Surrogate-model predictions for known or invented materials (not simulated directly):

Crystal & Method & Remark & Result \\
\hline
glassy Mg$_{0.42}$Si$_{0.37}$Al$_{0.14}$La$_{0.07}$O$_{1.48}$ & ML-HSE06 & a learned potential made the glass & predicted E$_{gap}$ (incl. tail states) 5.42 eV \\
glassy Si$_{0.82}$Ta$_{0.12}$Ti$_{0.06}$O$_{2.06}$ & ML-HSE06 & a learned potential made the glass & predicted E$_{gap}$ (incl. tail states) 5.37 eV \\
glassy Se$_{0.59}$As$_{0.23}$Ga$_{0.18}$ & ML-HSE06 & a learned potential made the glass & predicted electronic gap not counting tail states 2.12 eV \\
glassy Te$_{0.43}$Ge$_{0.41}$As$_{0.16}$ & ML-HSE06 & a learned potential made the glass & predicted electronic gap not counting tail states 1.27 eV \\